| formula | functional | remark | static relative permittivity εr |
|---|---|---|---|
| a-Ge52Si22Te5S21 (at.%) | ML-r2SCAN | a learned potential made the glass | 17.6 |
| a-(Ta2O5)0.5(SiO2)0.438(La2O3)0.062 | ML-r2SCAN | a learned potential made the glass | 13.2 |
| amorphous Si71La21Zr8 oxide | ML-r2SCAN | a learned potential made the glass | 8.4 |
| a-(Al2O3)0.399(TiO2)0.551(Nb2O5)0.051 | ML-r2SCAN | a learned potential made the glass | 16.2 |